Surrogate-model predictions

Crystal	Space group	System	Method	Binding energy of the complex ((Ti_Hf-W_Hf)^{••} from Ti_Hf^{×} + W_Hf^{••}, isolated defects minus complex) [eV]
monoclinic HfO2	P21/c	Ti on Hf's site next to W on Hf's site	surrogate DFT-HSE06	0.22